Estimates from a network trained on simulations for known or invented materials (not first-principles results)

We ran ML-r2SCAN+rVV10 on BL ZnPSe3 (remark: this method failed a lab check) and found that its interfacial work of separation is 0.260 J m-2.
We ran ML-r2SCAN+rVV10 on the orthorhombic Ba3InCO3F7 (010) surface in Cmcm and found that its ionization potential is 6.53 eV.
We ran ML-hybrid DFT (HSE06) on Ac2NiAsO6 in R-3 and found that its predicted electronic band gap is 1.65 eV.
When the Al2O3/Zr3Si interface, with 4.5 O/nm² at the interface is calculated with ML-DFT (r2SCAN) (remark: a learned potential made the glass), the W_sep (unrelaxed) is 2.86 J m-2.